Neural-network predictions for materials that may not exist (not calculations):

Within ML-r2SCAN+rVV10, I4/mcm Co2B(101) on Fm-3m LiF(100) (remark: this method failed a lab check) is found to have a work of interfacial separation of 0.56 J m⁻².
Within ML-DFT (r2SCAN), Pt3Ba on amorphous Al2O3 with 7 O/nm² between them (remark: a learned potential made the glass; this method failed a lab check) is found to have an effective work function of 4.60 eV.
Within ML-DFT (r2SCAN), Be and Cd on each other's sites in tetragonal BeCdSi2P4 (I-4) (charge: 0) is found to have an antisite pair formation energy (nearby sites) of -0.08 eV.
the Ru(0001)/WC-terminated W2C(110) interface was studied in ML-r2SCAN+rVV10 (remark: this method failed a lab check), where its work of separation (WoS) equals 4.96 J m⁻².
Within ML-DFT (r2SCAN), a stack with a mixed oxide of samarium (50%) and niobium (50%) between amorphous SiO2 and amorphous HfO2 (remark: a learned potential made the glass; this method failed a lab check; the HfO2 is largely crystalline) is found to have a gate threshold voltage shift of -0.255 V.
Within ML-DFT (r2SCAN), the (11-21) surface of hexagonal SrCu2Au3 (P6/mmm) is found to have a γ_surf of 0.95 J m⁻².
Within ML-DFT (r2SCAN), tetragonal BaPdCa6 (P4/mmm) is found to have a predicted E_gap of 0.00 eV.
La3Ti2Bi8Mo (Pmma) was studied in ML-DFT (r2SCAN), where its modulus of rigidity equals 31.5 GPa.
tetragonal CuAl2(101)/bcc W(110) was studied in ML-r2SCAN+rVV10 (remark: this method failed a lab check), where its work of interfacial separation equals 4.18 J m⁻².
Within ML-RPBE, the (111) surface of cubic Ti6SnSb (Pm-3) is found to have a hydrogen adsorption energy calculated with the RPBE functional of -1.06 eV.
Within ML-DFT (r2SCAN), triclinic Ba2Po7P2Pd2O24 (P-1) is found to have a m_h* of 7.7 m0.
melt-quenched amorphous S90Ge10 was studied in ML-hybrid DFT (HSE06) (remark: a learned potential made the glass), where its predicted electronic band gap ignoring tail states equals 3.26 eV.